Estimated by a model fitted to DFT

At the surrogate r2SCAN+rVV10 level, Na (110) covered by TaAs₂ (201̄) shows a work of separation W_sep of 1.5 J/m^2.

At the surrogate r2SCAN+rVV10 level, Ta₃S₂ (010) covered by Dy (0001) shows a work of separation W_sep of 2.1 J/m^2.

At the surrogate r2SCAN+rVV10 level, Nb₃Te₄ (101̄0) covered by VTc (110) shows a work of separation W_sep of 2.2 J/m^2.

According to surrogate r2SCAN+rVV10, Ba₂PCl (101̄4) covered by WSi₂ (001) (remark: this method failed a lab check: work of separation) has a work of separation W_sep of 1.3 J/m^2.

At the surrogate r2SCAN+rVV10 level, Pm-3m HoMg(100) on I4/mmm Sr3Ti2O7(001) (remark: this method failed a lab check: work of separation) shows a work of separation W_sep of 2.4 J/m^2.

At the surrogate r2SCAN+rVV10 level, cubic CsPbBr₃ (100) covered by TaRu (110) (remark: this method failed a lab check: work of separation) shows a work of separation W_sep of 1.5 J/m^2.

At the surrogate r2SCAN+rVV10 level, Al3Sc(111) on Zr-ended SrZrO3(010) (orthorhombic perovskite structure) (remark: this method failed a lab check: a work of adhesion's change between two substrates) shows a work of separation W_sep of 1.4 J/m^2.

At the surrogate r2SCAN+rVV10 level, ThNiSn (110) covered by YScO₃ (100) shows a work of separation W_sep of 1.4 J/m^2.

At the surrogate r2SCAN+rVV10 level, I41md NbAs(001) on Pnma PdGe(111) shows a work of separation W_sep of 3.6 J/m^2.

According to surrogate r2SCAN+rVV10, Zr₂InN (0001) covered by PrPt₂ (110) has a work of separation W_sep of 3.8 J/m^2.

At the surrogate r2SCAN+rVV10 level, tetragonal BaTiO₃ (100) covered by Pt₃Te₄ (0001) (remark: this method failed a lab check: work of separation) shows a work of separation W_sep of 0.5 J/m^2.

According to surrogate r2SCAN+rVV10, cubic LaAlO₃ (110) covered by BaMoO₄ (101) has a work of separation W_sep of 1 J/m^2.